Ge1 Mn2 O3 (P-1, no. 2) by ML-r2SCAN+U and HSE06 -> low-frequency dielectric constant 14.0
Ba2 Br2 O2 Zn1 (C2/m, no. 12) by ML-HSEsol -> low-frequency dielectric constant 11.0
ordered ZnS0.5Se0.5 (P3m1, no. 156) by ML-r2SCAN and r2SCAN+rVV10 -> low-frequency dielectric constant 8.9
La2 O5 Si1 (C2/c, no. 15) by ML-r2SCAN -> low-frequency dielectric constant 14.1
Ba3 Be2 N2 O2 (R-3m, no. 166) by ML-HSE06 -> low-frequency dielectric constant 22.9
Zn6In4GaP3N14 (Pmn21) by ML-r2SCAN -> low-frequency dielectric constant 11.3
C13H16N2O5 (P-1, no. 2) by ML-r2SCAN+rVV10 and HSE06 -> low-frequency dielectric constant 4.11
Cr3 O12 Rh2 (P2_12_12_1, no. 19) by ML-r2SCAN+U and HSE06 -> low-frequency dielectric constant 10.6
ordered Cs0.5K1.5S2O7 (P3m1, no. 156) by ML-r2SCAN -> low-frequency dielectric constant 5.40
B12 H12 Rb2 (Fm-3, no. 202) by ML-r2SCAN -> low-frequency dielectric constant 4.04
weberite-type Y3TaO7 (C222_1, no. 20) by ML-r2SCAN0 -> low-frequency dielectric constant 20.4
B2 F1 La1 O4 (P-1, no. 2) by ML-r2SCAN -> low-frequency dielectric constant 10.2
Bi1 La6 O12 Y1 (P4/mmm, no. 123) by ML-r2SCAN and r2SCAN+rVV10 -> low-frequency dielectric constant 23.7
As1 Ba2 N1 Zn1 (Cmc2_1, no. 36) by ML-r2SCAN and r2SCAN+rVV10 -> low-frequency dielectric constant 21.3
Be1 Te2 Zn1 (Pmc2_1, no. 26) by ML-r2SCAN and r2SCAN+rVV10 -> low-frequency dielectric constant 9.2
SrMo2O7 (P4/mbm) by ML-r2SCANh -> low-frequency dielectric constant 14.4
EuVO4 (I41/amd) by ML-HSE06 -> low-frequency dielectric constant 12.3
B16 N16 O6 Ti3 (P-3, no. 147) by ML-r2SCAN -> low-frequency dielectric constant 9.1
MnFe3(PO4)4 (Pm) by ML-r2SCAN+U and HSE06 -> low-frequency dielectric constant 9.7
scheelite-type SmVO4 by ML-r2SCAN, with HSE06's ε∞ -> low-frequency dielectric constant 14.8
Cl14 Gd6 Na2 P2 Ru1 Se1 (P-1, no. 2) by ML-HSEsol -> low-frequency dielectric constant 9.9
ordered BiSbTe1.5S1.5 (R3m, no. 160) by ML-r2SCAN+rVV10 -> low-frequency dielectric constant 99
As4 Cd1 In4 S1 (R3m, no. 160) by ML-r2SCAN and r2SCAN+rVV10 -> low-frequency dielectric constant 14.6
O4 Si1 Tc1 (P-62c, no. 190) by ML-r2SCAN+U, with HSE06's ε∞ -> low-frequency dielectric constant 10.0